Machine-learning estimates, not calculations

monoclinic HfO2 [P21/c, #14], diffusion of the P_O-V_O complex, q = -1
functional: ML-r2SCAN meta-GGA
migration barrier: 3.1 eV

m-ZrO2, Al_Zr-Fe_i pair
functional: surrogate HSE06 hybrid DFT
complex binding energy (> 0 is attractive) for neutral pair from neutral constituents: 3.77 eV

diamond cubic Si, Cr_i-N_i pair
functional: ML-estimated HSE06 hybrid DFT
remark: shallow levels aren't counted
(+/0) donor level above the valence band: 0.42 eV

orthorhombic YF3 [Pnma, #62], interstitial gold (Au_i) diffusion, q = +1
functional: estimated r2SCAN meta-GGA
migration barrier: 1.15 eV

4H-SiC [P63mc, #186], Fe_i-H_i pair
functional: ML-HSE06 hybrid DFT
complex binding energy (> 0 is attractive) for Fe_i[0] + H_i[-] → (Fe_i-H_i)[-]: 0.48 eV

alpha-Al2O3 [R-3c], Ti on Al's site next to interstitial F
functional: estimated HSE06 hybrid DFT
remark: shallow levels aren't counted
(-/2-) double acceptor level above the valence band: 6.65 eV

zircon-type HfSiO4 [I41/amd, #141], interstitial ruthenium (Ru_i) diffusion, q = +3
functional: ML-r2SCAN meta-GGA
migration barrier: 1.39 eV

HfZrO4 [Pc], B on Zr's site next to Mg on Zr's site, an ordered alloy
functional: ML-HSE06 hybrid DFT
remark: shallow levels aren't counted
(-/3-) transition level above the valence band: 1.76 eV